Estimated by a model fitted to DFT

Crystal	Theory	Ideal work of separation (W<sub>sep</sub>) [J/m2]
Ti<sub>2</sub>GaC(0001) [P6<sub>3</sub>/mmc]/LaMg(110) [Pm-3m] stack	ML-predicted r²SCAN+rVV10	2.66